Values estimated by a neural network for real and hypothetical materials.

When Zn$_2$Ag$_4$HfAu (No. 123) is calculated with ML-DFT-r2SCAN, the bulk modulus B is 120 GPa.